- interface of AlAsSb (Sb content 12.5%) with InGaAs (In content 62.5%), (001) orientation, at the in-plane lattice constant of AlAs: ML-HSE06 + spin-orbit coupling (remark: this method failed a lab check) barrier height for electrons going from the first layer to the second layer -0.58 eV
- Ag3Al9AuY3Zn3 [F-43m]: ML-PBEsol + spin-orbit coupling ρ(300 K) 29.2 uOhm cm
- NiTi2O5 [Cmcm]: ML-r2SCAN+U hole effective mass 2.80 m_0
- Fe-P-Ga glass (13 at.% P and 5 at.% Ga, balance Fe): ML-r²SCAN (remark: a learned potential made the glass; the modulus is about 15% above a fully relaxed glass's) Young's modulus (Y) 142 GPa
- Ba4CN4 [C2/c], Al incorporated on the C sublattice: an ML model of the study of a defect (r2SCAN, against HSE06's band edges) (remark: further charges may be stable) ΔHf of the defect at EF = E_VBM + Eg/2 in its most favorable growth limit 1.82 eV
- amorphous magnesium hafnium zirconium oxide (Mg0.46Hf0.29Zr0.25O1.54): ML-r2SCAN+rVV10 (remark: a learned potential made the glass) density 6.02 g/cc
- interface of Sr0.5Ca0.5Hf0.25Sn0.75O3 with BaSn0.5Ge0.5O3, (001) orientation, at the in-plane lattice constant of BaSnO3: an ML model of a dielectric-dependent hybrid + spin-orbit coupling (remark: this method failed a lab check) barrier height for electrons going from the first layer to the second layer -2.86 eV
- ScB2/AlGaN2(000-1) stack: ML-r²SCAN energy per unit interface area -0.46 J/m²